Mn4Nb3Sb [P4/mmm, #123] by ML-r²SCAN => second-order elastic constant C66 58.9 GPa
MgFeZr4 [Pmma, #51] by ML-r²SCAN => second-order elastic constant C66 40.9 GPa